Estimated by a model fitted to DFT

Calculations on the -2 state of S(O) diffusing via V(O) in Al2O3 (R-3c) (corundum) with surrogate r2SCAN yield a kinetic barrier to long-range diffusion of 5.39 eV.
With ML-predicted r2SCAN, we obtain for Ti migration by the interstitial mechanism in Y2O3 (Ia-3) (bixbyite, charge +3) a kinetic barrier to long-range diffusion of 1.87 eV.
With ML-predicted r2SCAN, we obtain for the interstitial P atom [+3] in MoS2 (P63/mmc) (bulk 2H) a migration barrier of 1.57 eV.
Calculations on the +3 state of Mo atom at an interstitial site in bixbyite In2O3 with ML-estimated r2SCAN yield a migration enthalpy of 1.7 eV.